Estimates from a network trained on simulations for possibly hypothetical materials:

When the junction between InGaAs (In fraction 0.125) and GaAsP (P fraction 0.6875) on a (001) GaAs substrate is calculated with ML-HSE06+SOC (remark: this method failed a lab check), the conduction band offset ΔE_c (positive if lower in In₀.₁₂₅Ga₀.₈₇₅As) is 0.33 eV. When Hf2VO6 in P42/mnm is calculated with ML-r2SCAN+U, the effective mass of a hole (m*_h) is 8.2 m_e. When a film of rhombohedral PtCoO₂(0001) on 4H SiC(112̄0) is calculated with ML-r2SCAN+rVV10 with HSE06 band edges (remark: this method failed a lab check), the n-type Schottky barrier is 1.93 eV. When Cs4CdNi3F12 in Cc (at 300 K) is calculated with ML-r2SCAN+U, the k_L (no isotope scattering) is 1.19 W m-1 K-1.